| crystal | symmetry | system | theory | remark | result |
|---|---|---|---|---|---|
| BeH20N6O10W20 | P-1 | - | ML-HSE06 | - | estimated energy band gap 1.28 eV |
| Ba2O5W | I4cm | - | ML-r²SCAN | - | ε∞ 3.70 |
| GaAs1−xSbx (x = 0.375)–Al0.25Ga0.75As0.125Sb0.875 heterointerface, pseudomorphic on In0.9375Al0.0625As(001) | - | - | ML-HSE06 with spin–orbit coupling | this method failed a lab check | electron barrier from GaAs0.625Sb0.375 into Al0.25Ga0.75As0.125Sb0.875 0.62 eV |
| B5CaO10Sm | P2_1/c | - | ML-r²SCAN | - | conduction-band effective mass 2.55 mₑ |
| monolayer GeSe on Bi(0001) | - | - | ML-r²SCAN+rVV10 with HSE06 band edges | this method failed a lab check | electron barrier height 0.96 eV |
| BiO3P | P2_1/c | - | ML-r²SCAN | - | bulk modulus B0 41.7 GPa |
| GaN–a-Er0.8Ti0.2O1.16N0.29 interface | - | - | ML-r²SCAN with hybrid band edges | a learned potential made the glass; this method failed a lab check; 4f levels left out | electron injection barrier 1.13 eV |
| CoGeLi5S6Sn | Pc | - | ML-HSE06 | - | estimated energy band gap 2.61 eV |
| Tb2Ir2Mg | C2/c | (001) surface | ML-r²SCAN | - | work function 3.09 eV |
| monolayer ZrNCl on AuIn2(111) | - | - | ML-r²SCAN+rVV10 with HSE06 band edges | this method failed a lab check | electron barrier height 0.16 eV |
| Ba6O19Rb3Sb3Zr2 | Immm | - | ML-r²SCAN | - | conduction-band effective mass 0.53 mₑ |
| CrHg24Sc2Te36Zn9 | Pmma | (011) slab | ML-r²SCAN+rVV10 | - | surface energy σ 0.36 J/m2 |